# Properties predicted by machine learning

ML-r2SCAN with HSE06's shift run on glassy Si₀.₄₄Se₀.₃₉Ge₀.₁₇ (remark: a learned potential made the glass; this method failed a lab check) finished: predicted Tauc gap = 1.34 eV
ML-r2SCAN+rVV10 run on glassy silicon aluminum titanium oxynitride (Si₀.₅₇Al₀.₃₂Ti₀.₁₁O₁.₄₀₈N₀.₂₈₈) (remark: a learned potential made the glass) finished: Young's modulus = 114 GPa
ML-r2SCAN+rVV10 with HSE06 band edges run on WN(0001) on top of cubic ZrO₂(111) (remark: this method failed a lab check) finished: electron barrier = 1.25 eV
ML-r2SCAN run on La₆Zr₆In₂BiAu₁₂ (space group I4mm), (100) facet finished: work function = 3.61 eV
ML-r2SCAN+rVV10 with HSE06 band edges run on NaCl(100)/AlTaO₄(001), lattice match 3 finished: valence offset (film less substrate) = 0.31 eV
ML-r2SCAN with HSE06 band edges run on Pt₃In/Si(110) contact, with interfacial In (remark: this method failed a lab check) finished: electron barrier = 0.70 eV
ML-r2SCAN+U run on calcium nickel manganese oxide CaNiMnO₄ (space group Imma) finished: bulk modulus = 147 GPa
an ML model of a learned potential run on glassy yttrium silicon titanium oxynitride (Y₀.₄₈Si₀.₄₃Ti₀.₀₉O₀.₉₇₄N₀.₅₂₄) finished: density = 4.16 g/cm³
ML-r2SCAN run on CsRbNp2Ta2O12 (space group P21/c), neutral Cs vacancy, Cs-rich finished: defect formation energy = 4.79 eV
ML-r2SCAN+rVV10 run on melt-quenched amorphous Mo₀.₆₅Zr₀.₂₂Ge₀.₁₃ (ρ = 2.348 g/cm³) (remark: a learned potential made the glass) finished: Young's modulus = 146 GPa
ML-r2SCAN run on Y (space group Fm-3m), dilute Ru solute finished: heat of solution from its element = 0.02 eV
ML-r2SCAN with HSE06's shift run on glassy Ta₀.₅₉Zr₀.₁₈Al₀.₁₆Ba₀.₀₇O₂.₁₅ (remark: a learned potential made the glass; this method failed a lab check) finished: predicted Tauc gap = 4.83 eV
ML-r2SCAN+U run on actinium scandium molybdenum oxide AcScMoO₆ (space group P312) (remark: without LO-TO splitting) finished: top optical phonon = 742 cm⁻¹
ML-r2SCAN with HSE06 band edges run on Ag2CdZn3Ga2S8 (space group P1), Si on Ga's site, in the growth that favours it most (remark: further charges may be stable) finished: formation energy with Fermi level in mid gap = 0.33 eV
ML-r2SCAN run on hexagonal close-packed osmium, titanium dissolved at low concentration finished: heat of solution from its element = -0.96 eV
ML-HSE06 run on Ba₂V₂SeO₉ (space group P-1), carbon at the oxygen position (remark: further charges may be stable) finished: transition level above valence band (+1/0) = 2.90 eV
ML-r2SCAN run on Ca₂MoO₄(SeO₃) (space group P2₁) finished: energy of formation = -2.38 eV per atom
ML-r2SCAN run on glassy La₀.₆₈In₀.₂W₀.₁₂O₁.₆₈ (remark: a learned potential made the glass) finished: static dielectric constant = 23.2
ML-r2SCAN+rVV10 run on Sn₂Br₂Cl₂ (space group P1), (01-2) facet finished: surface energy = 0.20 J/m²
ML-r2SCAN run on CsAl₃P₆O₂₀ (space group Aea2) finished: bulk modulus = 62 GPa
ML-r2SCAN+rVV10 run on BaBInS4 (space group Pnma), (210) surface, from the bulk band edges finished: ionization potential = 6.04 eV
ML-r2SCAN+rVV10 run on Ag₂MnAs₂S₆ (space group Pca2₁), 300 K finished: isotopically pure lattice thermal conductivity = 0.60 W/(m K)
ML-r2SCAN+rVV10 with HSE06 band edges run on Ga4InAs5 (space group R3m), Ga vacancy, in the growth that favours it most (remark: further charges may be stable) finished: formation energy with Fermi level in mid gap = 2.14 eV
an ML model of the study of a defect (r2SCAN+rVV10, against HSE06's band edges, with one trapped carrier's self-interaction removed) run on zinc beryllium selenide ZnBe₃Se₄ (space group Pmn2₁), lithium at the beryllium position (remark: further charges may be stable) finished: defect's formation energy in mid-gap, under the growth that favours it = -0.42 eV